Learned estimates of DFT results for materials that may not exist.

P63/mmc Tc(0001) on Pm-3m AuZn(110) by ML-r²SCAN+rVV10 (remark: this method failed a lab check) => work of separation W$_{sep}$ 3.54 J m-2
KCl(100)/Ba$_2$ZrO$_4$(001) interface by ML-r²SCAN+rVV10 (remark: this method failed a lab check) => work of separation W$_{sep}$ 0.45 J m-2
TaTe$_4$(100)/bcc W(110) interface, lattice match 3 by ML-r²SCAN+rVV10 (remark: this method failed a lab check) => work of separation W$_{sep}$ 2.00 J m-2
Cr$_2$AlC(0001)/ZnGa$_2$O$_4$(100) interface by ML-r²SCAN+rVV10 (remark: this method failed a lab check) => work of separation W$_{sep}$ 3.25 J m-2
R-3m LiRhO2(0001) on Pmn21 Cu2CdSiS4(010) by ML-r²SCAN+rVV10 (remark: this method failed a lab check) => work of separation W$_{sep}$ 0.43 J m-2
NbC(100)/LaMg(111) interface by ML-r²SCAN+rVV10 (remark: this method failed a lab check) => work of separation W$_{sep}$ 2.15 J m-2
tetragonal PbTiO$_3$(210)/Mg$_2$Sn(111) interface by ML-r²SCAN+rVV10 (remark: this method failed a lab check) => work of separation W$_{sep}$ 1.44 J m-2
Bi$_4$Te$_3$(10$\bar{1}$1)/Au(111) interface by ML-r²SCAN+rVV10 (remark: this method failed a lab check) => work of separation W$_{sep}$ 1.23 J m-2
Fd-3m MgCu2(111) on Cmce BaB2Se6(001) by ML-r²SCAN+rVV10 (remark: this method failed a lab check) => work of separation W$_{sep}$ 1.48 J m-2
Hf$_5$Te$_4$(110)/MgF$_2$(100) interface by ML-r²SCAN+rVV10 (remark: this method failed a lab check) => work of separation W$_{sep}$ 0.45 J m-2
Nb$_4$O$_5$(100)/PdGe(111) interface by ML-r²SCAN+rVV10 (remark: this method failed a lab check) => work of separation W$_{sep}$ 2.93 J m-2
Fm-3m LiF(100) on I-4 Cu2ZnSnSe4(100) by ML-r²SCAN+rVV10 (remark: this method failed a lab check) => work of separation W$_{sep}$ 0.15 J m-2
YF$_3$(010)/hexagonal La(0001) interface by ML-r²SCAN+rVV10 (remark: this method failed a lab check) => work of separation W$_{sep}$ 0.96 J m-2
Ga$_3$PO$_7$(11$\bar{2}$0)/CuInO$_2$(01$\bar{1}$2) interface by ML-r²SCAN+rVV10 (remark: this method failed a lab check) => work of separation W$_{sep}$ 1.62 J m-2
Fm-3m TiC(100) on Fm-3m Cu(100) by ML-r²SCAN+rVV10 (remark: this method failed a lab check) => work of separation W$_{sep}$ 2.56 J m-2
PtSn(10$\bar{1}$1)/Rb$_2$Se(111) interface by ML-r²SCAN+rVV10 (remark: this method failed a lab check) => work of separation W$_{sep}$ 0.82 J m-2
Fm-3m TaC(100) on P4/nmm WO3(001) by ML-r²SCAN+rVV10 (remark: this method failed a lab check) => work of separation W$_{sep}$ 1.23 J m-2
CuAl(11$\bar{2}$)/CsF(110) interface by ML-r²SCAN+rVV10 (remark: this method failed a lab check) => work of separation W$_{sep}$ 0.82 J m-2
hexagonal MoTe$_2$(0001)/B$_6$As(01$\bar{1}$2) interface by ML-r²SCAN+rVV10 (remark: this method failed a lab check) => work of separation W$_{sep}$ 0.59 J m-2
RbHoS$_2$(0001)/CaGa$_4$O$_7$(20$\bar{1}$) interface by ML-r²SCAN+rVV10 (remark: this method failed a lab check) => work of separation W$_{sep}$ 0.36 J m-2
MgS(100)/CaZrO$_3$(100) interface, lattice match 2 by ML-r²SCAN+rVV10 (remark: this method failed a lab check) => work of separation W$_{sep}$ 1.11 J m-2
K$_3$P(0001)/Si(100) interface by ML-r²SCAN+rVV10 (remark: this method failed a lab check) => work of separation W$_{sep}$ 1.17 J m-2
Ba$_2$ZrO$_4$(001)/SrGd$_2$O$_4$(001) interface by ML-r²SCAN+rVV10 (remark: this method failed a lab check) => work of separation W$_{sep}$ 1.00 J m-2
TlI(001)/CdF$_2$(111) interface, lattice match 3 by ML-r²SCAN+rVV10 (remark: this method failed a lab check) => work of separation W$_{sep}$ 0.42 J m-2
tetragonal HfO$_2$(100)/Ca$_2$Ta$_2$O$_7$(110) interface by ML-r²SCAN+rVV10 (remark: this method failed a lab check) => work of separation W$_{sep}$ 1.87 J m-2
Nb$_6$C$_5$(021)/Al(111) interface by ML-r²SCAN+rVV10 (remark: this method failed a lab check) => work of separation W$_{sep}$ 2.76 J m-2
Cmce Ba5Sb4(100) on I4/mcm Ta2B(001) by ML-r²SCAN+rVV10 (remark: this method failed a lab check) => work of separation W$_{sep}$ 2.28 J m-2
AgInTe$_2$(110)/hexagonal CdS(10$\bar{1}$0) interface by ML-r²SCAN+rVV10 (remark: this method failed a lab check) => work of separation W$_{sep}$ 0.49 J m-2
Cmc21 Rb2S3(100) on I-42d CuBSe2(101) by ML-r²SCAN+rVV10 (remark: this method failed a lab check) => work of separation W$_{sep}$ 0.66 J m-2
InAs(110)/rhombohedral Ga$_2$O$_3$(10$\bar{1}$1) interface by ML-r²SCAN+rVV10 (remark: this method failed a lab check) => work of separation W$_{sep}$ 0.90 J m-2
CoPt(101)/AlInP$_2$(112) [zincblende (110)] interface by ML-r²SCAN+rVV10 (remark: this method failed a lab check) => work of separation W$_{sep}$ 2.42 J m-2
CaS(100)/Mo$_2$C(010) interface by ML-r²SCAN+rVV10 (remark: this method failed a lab check) => work of separation W$_{sep}$ 1.78 J m-2